Machine-learning estimates for materials that may not exist.

At the ML-r2SCAN with HSE06's shift level, non-crystalline Hf0.56Si0.28Sc0.16O0.77N0.77 (remark: a learned potential made the glass; this method failed a lab check) shows an estimated Tauc gap of 3.61 eV.
According to ML-r2SCAN with HSE06's shift, amorphous Si27Sb12Te61 (remark: a learned potential made the glass; this method failed a lab check) has an estimated Tauc gap of 1.11 eV.
According to ML-r2SCAN with HSE06's shift, amorphous Si43Ni30Na15Al12 oxide (remark: a learned potential made the glass; this method failed a lab check) has an estimated Tauc gap of 5.02 eV.
At the ML-r2SCAN with HSE06's shift level, non-crystalline Si0.55Ca0.45O0.62N0.62 (remark: a learned potential made the glass; this method failed a lab check) shows an estimated Tauc gap of 4.69 eV.
At the ML-r2SCAN with HSE06's shift level, non-crystalline P2O5–Bi2O3 (77 mol% P2O5, 23 mol% Bi2O3) (remark: a learned potential made the glass; this method failed a lab check) shows an estimated Tauc gap of 5.27 eV.
At the ML-r2SCAN with HSE06's shift level, amorphous Zn64Al36 oxide (remark: a learned potential made the glass; this method failed a lab check) shows an estimated Tauc gap of 3.08 eV.
According to ML-r2SCAN with HSE06's shift, non-crystalline Si0.73W0.18In0.06Ba0.03O1.52N0.4 (remark: a learned potential made the glass; this method failed a lab check) has an estimated Tauc gap of 4.01 eV.
At the ML-r2SCAN with HSE06's shift level, non-crystalline (Nb2O5)0.339(Ta2O5)0.246(ZrO2)0.305(Y2O3)0.11 (remark: a learned potential made the glass; this method failed a lab check) shows an estimated Tauc gap of 4.39 eV.
According to ML-r2SCAN with HSE06's shift, non-crystalline (Ta2O5)0.403(GeO2)0.387(Nb2O5)0.161(La2O3)0.048 (remark: a learned potential made the glass; this method failed a lab check) has an estimated Tauc gap of 4.58 eV.
At the ML-r2SCAN with HSE06's shift level, non-crystalline Ge32Si38Te13Se17 (at.%) (remark: a learned potential made the glass; this method failed a lab check) shows an estimated Tauc gap of 0.84 eV.
At the ML-r2SCAN with HSE06's shift level, non-crystalline Ag31Ge17Si6S46 (at.%) (remark: a learned potential made the glass; this method failed a lab check) shows an estimated Tauc gap of 1.43 eV.
According to ML-r2SCAN with HSE06's shift, non-crystalline (Nb2O5)0.282(Al2O3)0.244(HfO2)0.473 (remark: a learned potential made the glass; this method failed a lab check) has an estimated Tauc gap of 4.37 eV.
According to ML-r2SCAN with HSE06's shift, amorphous Al48Si37Co15 oxynitride with 21% N (remark: a learned potential made the glass; this method failed a lab check) has an estimated Tauc gap of 4.40 eV.
At the ML-r2SCAN with HSE06's shift level, amorphous Zr57Si23Hf14La6 oxide (remark: a learned potential made the glass; this method failed a lab check) shows an estimated Tauc gap of 5.36 eV.
According to ML-r2SCAN with HSE06's shift, non-crystalline Si0.53La0.24Zr0.23O0.92N0.64 (remark: a learned potential made the glass; this method failed a lab check) has an estimated Tauc gap of 3.85 eV.
At the ML-r2SCAN with HSE06's shift level, non-crystalline Fe17Ge5Te78 (at.%) (remark: a learned potential made the glass; this method failed a lab check) shows an estimated Tauc gap of 0.75 eV.